Estimated by a model fitted to DFT

Crystal, Space group, Case, Theory, Remark, Result
polar orthorhombic HfO2, -, "diffusion of interstitial Pd, net charge 0", ML-estimated r²SCAN, -, migration barrier 1.17 eV
diamond cubic Si, Fd-3m, interstitial Cu next to interstitial Si, ML-predicted HSE, -, "Eb (n-type limit, EF = Ec, > 0 is attractive) 1.59 eV"
h-BN, -, (Sb_B–O_i) defect complex, ML-estimated HSE, shallow levels aren't counted, E(2+/+) - E_VBM 0.55 eV
3C-SiC, -, "diffusion of interstitial Ni, doubly positive", ML-HSE, -, migration barrier 2.82 eV
GaAs, -, (In_Ga–P_Ga) defect complex, surrogate HSE, -, "Eb ((In_Ga-P_Ga)^{•} from In_Ga^{×} + P_Ga^{•}, > 0 is attractive) 0.08 eV"
rutile GeO2, -, "diffusion of interstitial As, singly positive", estimated r²SCAN, -, migration barrier 0.61 eV
InGaZnO4, P2/m, "Ga on Zn's site next to Zr on In's site, an ordered alloy", ML-predicted HSE, -, "Eb (n-type limit, EF = Ec, > 0 is attractive) -0.25 eV"
MgO, -, "diffusion of interstitial Pt, doubly positive", ML-predicted HSE, -, migration barrier 1.31 eV
HfZrO4, No. 7, "(S_O–Co_i) defect complex, alloy in an ordered configuration", ML-HSE, shallow levels aren't counted, E_CBM - E(4+/2+) 3.81 eV
ZnO, -, "diffusion of interstitial H, singly negative", ML-predicted r²SCAN, -, migration barrier 1.17 eV
Si3N4, P63/m, "B migration by the interstitial mechanism, β-phase, charge +3", ML-r²SCAN, -, migration barrier 0.6 eV
CdTe, -, (F_Te–F_Te) defect complex, ML-predicted HSE, shallow levels aren't counted, E_CBM - E(2+/0) 0.36 eV
monoclinic ZrO2, P21/c, In on Zr's site next to P on O's site, ML-predicted HSE, -, "Eb ((In_Zr-P_O)′′ from In_Zr′ + P_O′, > 0 is attractive) 0.22 eV"
InP, -, (Ga_P–W_In) defect complex, surrogate HSE, shallow levels aren't counted, E(0/-) - E_VBM 1.24 eV
rhombohedral LaAlO3, -, (C_i–Li_i) defect complex, surrogate HSE, shallow levels aren't counted, E(2+/+) - E_VBM 2.74 eV
c-In2O3, -, (Al_In–Se_O) defect complex, ML-predicted HSE, -, "Eb (Fermi level at the host's own trapped hole's level, > 0 is attractive) 0.86 eV"
GaSb, -, "diffusion of interstitial Zr, singly positive", ML-estimated r²SCAN, -, migration barrier 1.71 eV
alpha-Al2O3, -, (Sn_Al–V_Al) defect complex, ML-estimated HSE, -, "Eb ((Sn_Al-V_Al)′ from Sn_Al^{•} + V_Al′′, > 0 is attractive) 1.45 eV"
rutile SnO2, -, (Mg_Sn–Mo_Sn) defect complex, estimated HSE, shallow levels aren't counted, E(2+/+) - E_VBM 0.11 eV
GaN, -, (Zr_Ga–K_i) defect complex, surrogate HSE, -, "Eb ((Zr_Ga-K_i)^{••} from Zr_Ga^{•} + K_i^{•}, > 0 is attractive) -0.35 eV"
beta-Ga2O3, No. 12, (Mo_Ga–Sb_Ga) defect complex, estimated HSE, -, "Eb ((Mo_Ga-Sb_Ga)^{••} from Mo_Ga^{×} + Sb_Ga^{••}, > 0 is attractive) 0.05 eV"
Ge, -, (As_Ge–N_i) defect complex, ML-estimated HSE, -, "Eb (EF = Ev + Eg/2, > 0 is attractive) 0.54 eV"
W, Im-3m, "Bi migration by the vacancy mechanism, bcc, on W's site, paired with a vacancy of W", ML-predicted r²SCAN, -, migration barrier 2.31 eV
α-BeO, -, (Cl_i–Cu_i) defect complex, ML-estimated HSE, shallow levels aren't counted, E_CBM - E(3+/2+) 7.65 eV